# ML estimates (not first-principles results)

SiRe<sub>2</sub>O<sub>6</sub> (Pbcn, No. 60)
functional: ML-HSE06
estimated band gap: 1.69 eV

SrOsTeO<sub>6</sub> (P312, No. 149)
functional: ML-G0W0 with spin-orbit coupling
estimated band gap: 1.76 eV